Estimated by a model fitted to DFT

LaPb3(100)/barium hexafluorogermanate (10-10) by ML-estimated r2SCAN+rVV10 (remark: this method failed a lab check: work of separation) => work of separation per unit area 0.7 J/m²
copper(100)/CuAu(101) by ML-estimated r2SCAN+rVV10 => work of separation per unit area 3.2 J/m²